{"formula": "Fe(110) in contact with WC-terminated W2C(110)", "xc": "ML-r2SCAN+rVV10", "remark": "this method failed a lab check", "work of separation (WoS) [J/m^2]": 4.5}
{"formula": "La3NSe3", "sg": "C2/m", "xc": "ML-r2SCAN+rVV10", "hole effective mass [m_e]": 1.6}